The following values are all machine-learning estimates of the named functional's results, rather than calculations or measurements. Some random noise has been added.

Evaluating the complex binding energy (sum of the two neutral formation energies minus that of the neutral pair) for an extra S atom between lattice sites and one As atom in place of a host O atom on neighbouring sites in MgO with surrogate HSE06 gives 0.9 eV.
When one F atom in an interstitial position directly beside a single Ba atom replacing In in zinc-blende InP is treated with surrogate HSE06, the complex binding energy (sum of the two neutral formation energies minus that of the neutral pair) is 0.9 eV.
For the Au-on-Si substitution and the W-on-Si substitution on neighbouring sites in SiC (F-43m), the pair binding energy (neutral charge states, negative if unbound) at the surrogate HSE06 level of theory is 1.30 eV.
The surrogate HSE06 value of the pair binding energy (neutral charge states, negative if unbound) for a vacancy left by a missing Se atom with substitutional Fe on the Zn site as its nearest neighbour in ZnSe (F-43m) is 0.99 eV.
System: Si substituting for Se and the Ru_Mo substitutional defect on neighbouring sites in monolayer MoSe2 (remark: all defects neutral); functional: surrogate HSE06; defect-pair binding energy: about 1.0 eV.
With surrogate HSE06, the binding energy (separated minus paired, all defects neutral) for the first-neighbour pair formed by one W atom in an interstitial position and Li on the Zr sublattice in monoclinic ZrO2 is 8.9 eV.
